Machine-learning estimates, not calculations

* tetragonal FePd(001)/cubic TaIr3(110) interface: surrogate r2SCAN+rVV10 ideal work of separation 5.83 J/m^2
* P63/mmc V2GaC(0001) on P-3m1 PtSe2(0001): surrogate r2SCAN+rVV10 ideal work of separation 2.51 J/m^2
* CrB-type TaB(001)/tetragonal SrAu2O4(110) interface: surrogate r2SCAN+rVV10 (remark: this method failed a lab check: work of separation) ideal work of separation 5.09 J/m^2
* bct In(001)/chalcopyrite AgAlTe2(101) interface: surrogate r2SCAN+rVV10 (remark: this method failed a lab check: work of separation) ideal work of separation 0.65 J/m^2